Output of a DFT surrogate for possibly hypothetical materials

According to ML-r²SCAN, Sb2N3 (100) (space group Pnma) has a work function of 4.88 eV.
At the ML-r²SCAN level, Mg2TiFe (100) (space group P4/mmm) shows a work function of 3.45 eV.
According to ML-r²SCAN, Hg2In2Se3 (01-12) (space group R-3m) has a work function of 4.55 eV.
At the ML-r2SCAN+rVV10 level, the (10-17) surface of VC4 (space group R-3m) shows a work function of 4.45 eV.